Machine-learning estimates, not calculations

We ran ML-predicted r2SCAN+rVV10 on Ti<sub>8</sub>Se<sub>3</sub>(001) (C2/m) with an Al(111) (Fm-3m) overlayer and found that its work of separation (WoS) is 2.53 J/m^2. When SiS<sub>2</sub>(010) (Ibam) with a MgSe(100) (Fm-3m) overlayer is calculated with ML-predicted r2SCAN+rVV10, the work of separation (WoS) is 0.35 J/m^2. We ran ML-predicted r2SCAN+rVV10 on InSb(110) (F-43m) with a BaAu<sub>2</sub>O<sub>4</sub>(112) (I4<sub>1</sub>/a) overlayer and found that its work of separation (WoS) is 2.16 J/m^2. When V<sub>2</sub>C(010) (Pbcn) with a Zr(10-10) (P6<sub>3</sub>/mmc) overlayer is calculated with ML-predicted r2SCAN+rVV10, the work of separation (WoS) is 4.72 J/m^2. We ran ML-predicted r2SCAN+rVV10 on SiC(100) (F-43m) with a K<sub>2</sub>O(110) (Fm-3m) overlayer and found that its work of separation (WoS) is 2.82 J/m^2. When P63/mmc Be(10-11) on P63/mmc Tc(0001) is calculated with ML-predicted r2SCAN+rVV10, the work of separation (WoS) is 4.53 J/m^2. We ran ML-predicted r2SCAN+rVV10 on TiO<sub>2</sub>(101) (I4<sub>1</sub>/amd) with a NaN<sub>3</sub>(01-12) (R-3m) overlayer and found that its work of separation (WoS) is 0.63 J/m^2. When BiPO<sub>4</sub>(0001) (P3<sub>1</sub>21) with a SrY<sub>2</sub>O<sub>4</sub>(100) (Pnma) overlayer is calculated with ML-predicted r2SCAN+rVV10, the work of separation (WoS) is 1.09 J/m^2.